Estimates, from a fitted model

# ML-estimated E_g [electronvolts]; ML-estimated Debye temperature [kelvin]; ML-estimated total thermal conductivity [W/m·K]; ML-estimated melting point T_m [K]; ML-estimated shear modulus [GPa]
SbAg2O4 = 1.7 242 1.71 1100 24.6
AlAs0.9F0.1Se (space group Pnma) = 1.9 250 2.20 1200 20.1
RbGaCr4O8 = 2.7 511 3.88 2200 72
Ce0.95Sm0.05O1.9 = 3.2 450 9.3 2800 81
Ho(InSe2)3 = 1.1 200 0.70 1300 19.9
Cd3.9Mg0.1HgTe5 = 0.9 151 1.08 1200 14.0
BaNd4Al2Se10 = 2.1 234 0.70 1600 29.0
LiGa0.53In0.47Te2 = 1.8 186 2.80 940 12.3